Learned estimates of DFT results for known or invented materials.

[ML-r2SCAN+U and HSE06] CaLaMgNbO6 [P21]: wavenumber ν̃ of the most intense IR line = 322 cm-1
[ML-DFT-r2SCAN] orthorhombic Sr6MgNiAg4 [No. 38]: ρλ product along the best axis = 19.2 ×10⁻¹⁶ Ω m²
[ML-DFT-r2SCAN] monoclinic SrPtAs2 [No. 10]: shear wave velocity = 2.05 km/s
[ML-DFT-r2SCAN] orthorhombic Sr5Zn6Al [No. 71]: ε1 at 633 nm = -8.2
[ML-r2SCAN+rVV10] hexagonal InS [No. 194]: phonon free energy at 600 K = -162 meV/atom
[ML-DFT-r2SCAN] rhombohedral Ni6ZnLi [No. 166]: interband part of Im ε(ω) at a photon energy of 2 eV = 17.9
[ML-DFT-r2SCAN] Sr2Pt6GaSi [R-3m]: density = 11.9 g/cc
[ML-DFT-r2SCAN] triclinic GeTiO4 [No. 2], at T = 300 K: lattice thermal conductivity κL = 8.1 W/(m·K)
[ML-r2SCAN+rVV10] KTe [I4/mcm], at 300 K: polycrystalline lattice thermal conductivity (100 nm grain size) = 0.62 W/(m·K)
[ML-r2SCAN, against HSE06's band edges] hexagonal MgCd7O8 [No. 182], O vacancy: trap depth of the deepest defect level, relative to the nearest band edge = 0.308 eV
[ML-DFT-r2SCAN] orthorhombic Ge3Pd2S5 [No. 70]: P-wave velocity VP = 3.50 km/s
[ML-r2SCAN shifted to the HSE06 gap] triclinic BaTl2Si2O7F2 [No. 2]: Abbe's number = 26.0